Machine-learning estimates, not calculations

We ran ML-estimated HSE06 on one B atom in place of a host Hf atom next to Ga substituting for Hf in Hf0.5Zr0.5O2 in hafnia's polar orthorhombic form, with Hf and Zr in alternate (001) planes and found that its stabilization energy of the pair in B_Hf(-3) + Ga_Hf(-1) → B_Hf–Ga_Hf(-4) is 0.27 eV.
We ran ML-estimated HSE06 on Be on C's site next to P on Si's site in 4H-SiC and found that its binding energy (positive if they attract) (Be_C(-1) + P_Si(+1) → Be_C–P_Si(0)) is 1.56 eV.
We ran ML-HSE06 on the Cr interstitial in the first coordination shell of Hf substituting for Zr in monoclinic ZrO2 and found that its binding energy of the neutral pair is 0.06 eV.
When the Fe_In-P_O pair in bixbyite In2O3 is calculated with ML-predicted HSE06, the pair binding energy (Fe_In(0) + P_O(-1) → Fe_In–P_O(-1)) is 0.58 eV.
We ran surrogate HSE06 on the Ge_Si-Mn_i complex in β-Si3N4 and found that its fixed-charge binding energy for Ge_Si(0) + Mn_i(-1) → Ge_Si–Mn_i(-1) is 1.28 eV.
We ran surrogate HSE06 on Sc replacing an Al atom paired with a C_i interstitial in rhombohedral LaAlO3 (space group R-3c) and found that its binding energy of the +1 complex is 0.25 eV.
When Li substituting for Al immediately neighbouring substitutional P on the Al site in theta-Al2O3 is calculated with ML-estimated HSE06, the fixed-charge binding energy (q = +2) is 0.52 eV.
We ran ML-HSE06 on a complex of the Be-on-Ga substitution and an interstitial Fe atom at nearest-neighbour separation in wurtzite GaN (space group P63mc) and found that its binding energy for all-neutral constituents is 3.51 eV.